Learned estimates of DFT results:

When a HfSe2(0001) [P-3m1]/BiNbO4(110) [Pnna] stack, lattice match 3 is calculated with ML-r2SCAN+rVV10 (remark: this method failed a lab check), the interface separation energy is 0.27 J/m2.

We ran ML-r2SCAN+rVV10 on an InSe(0001) [P63/mmc]/Te2SO7(010) [Pmn21] stack (remark: this method failed a lab check) and found that its interface separation energy is 0.12 J/m2.

We ran ML-r2SCAN+rVV10 on a Ga2AsP(112) [P-4m2] [zincblende (110)]/BaZrN2(001) [P4/nmm] stack (remark: this method failed a lab check) and found that its interface separation energy is 0.49 J/m2.

We ran ML-r2SCAN+rVV10 on a V(110) [Im-3m]/GdNbO4(110) [C2/c] stack (remark: this method failed a lab check) and found that its interface separation energy is 1.78 J/m2.

We ran ML-r2SCAN+rVV10 on Cmcm Sr3Sn2O7(100) on Fm-3m KF(100) (remark: this method failed a lab check) and found that its interface separation energy is 0.73 J/m2.

When a WN(10-12) [P-6m2]/Cu2HgSiTe4(110) [I-42m] stack is calculated with ML-r2SCAN+rVV10 (remark: this method failed a lab check), the interface separation energy is 2.37 J/m2.

We ran ML-r2SCAN+rVV10 on a ScAl3(100) [Pm-3m]/ScNi2(111) [Fd-3m] stack (remark: this method failed a lab check) and found that its interface separation energy is 3.94 J/m2.

When a Sr2TiO4(001) [I4/mmm]/SrTiO3(110) [Pm-3m] stack, lattice match 2 is calculated with ML-r2SCAN+rVV10 (remark: this method failed a lab check), the interface separation energy is 0.70 J/m2.